La3FeZnS7 (P6_3) by ML-r²SCAN -> c-axis hole effective mass 1.91 m₀
C3H18N3Na3O9S3 (R-3) by ML-r2SCAN+rVV10 -> c-axis hole effective mass 9.7 m₀
Li5NbO4F2 (Amm2) by ML-r²SCAN -> c-axis hole effective mass 4.3 m₀
K3LiSe2 (Ibam) by ML-r2SCAN+rVV10 -> c-axis hole effective mass 2.45 m₀
LiScMnO3 (Cmcm) by ML-r2SCAN+U -> c-axis hole effective mass 4.4 m₀
LiVS3 (R-3) by ML-r²SCAN -> c-axis hole effective mass 1.57 m₀
SrCa2ZnS4 (Cmcm) by ML-r2SCAN+rVV10 -> c-axis hole effective mass 0.68 m₀
olivine-type LiNiAsO4 by ML-r2SCAN+U -> c-axis hole effective mass 9.3 m₀
NaInBr4 (Pnma) by ML-r2SCAN+rVV10 -> c-axis hole effective mass 5.0 m₀
ZrTi15O32 (I-4m2) by ML-r²SCAN -> c-axis hole effective mass 4.6 m₀
PbIn2NpCl6 (R3) by ML-r2SCAN+rVV10 -> c-axis hole effective mass 3.9 m₀
Ca6Sn4S7O7 (P21) by ML-r2SCAN+rVV10 -> c-axis hole effective mass 2.48 m₀
C16H6O10Ti2 (I4_122) by ML-r²SCAN -> c-axis hole effective mass 2.58 m₀
Cs2H3Br (Pc) by ML-r2SCAN+rVV10 -> c-axis hole effective mass 3.4 m₀
Dy2HfO5 (Pnma) by ML-r²SCAN -> c-axis hole effective mass 2.75 m₀
Ba3InAs3 (Cmce) by ML-r2SCAN+rVV10 -> c-axis hole effective mass 0.75 m₀
Ge6TeS6 (P1) by ML-r2SCAN+rVV10 -> c-axis hole effective mass 1.23 m₀
Tb2SiO4S (P2_1/c) by ML-r²SCAN -> c-axis hole effective mass 1.81 m₀
delafossite AuAlO2 (R-3m) by ML-r²SCAN -> c-axis hole effective mass 2.27 m₀
LaCu2SnAs4Se3 (P2_1/c) by ML-r2SCAN+rVV10 -> c-axis hole effective mass 1.19 m₀
CsSr2SbO5 (Immm) by ML-r²SCAN -> c-axis hole effective mass 6.8 m₀
Rb2AgNbS4 (Fddd) by ML-r2SCAN+rVV10 -> c-axis hole effective mass 8.0 m₀
Rb2SbBr5 (Pnma) by ML-r2SCAN+rVV10 -> c-axis hole effective mass 6.1 m₀
CaBi2(O2)(SO4)2 (P-1) by ML-r²SCAN -> c-axis hole effective mass 2.33 m₀